NiSbSr in P21/c, No. 14 by ML-r2SCAN meta-GGA -> highest plasma frequency ωp in any direction 2.18 eV
ScSbP2S6 in P21 by ML-r2SCAN+rVV10 and r2SCAN -> largest thickness-shear coupling k² 1.2 %